Mg2ZrSc4Be26 (R3) by ML-r²SCAN → ε_2 at 1.5 eV excluding the intraband (Drude) term 23.2
SnIr2PdGe (P-1) by ML-r²SCAN → ε_2 at 1.5 eV excluding the intraband (Drude) term 23.3
Zn4Pd2Ca (P42/mnm) by ML-r²SCAN → ε_2 at 1.5 eV excluding the intraband (Drude) term 17.6
V2SiB12Mo2Rh12 (Immm) by ML-r²SCAN → ε_2 at 1.5 eV excluding the intraband (Drude) term 33.3
V4Ga2Ba (Cmmm) by ML-r²SCAN → ε_2 at 1.5 eV excluding the intraband (Drude) term 22.0
Pt2Zn10Y7Sr6 (R-3m) by ML-r²SCAN → ε_2 at 1.5 eV excluding the intraband (Drude) term 16.8
Cu4V5Hf2Ce4As3 (P4/mbm) by ML-r²SCAN → ε_2 at 1.5 eV excluding the intraband (Drude) term 25.1
La8SiTe4S3 (R-3m) by ML-r2SCAN+rVV10 → ε_2 at 1.5 eV excluding the intraband (Drude) term 5.02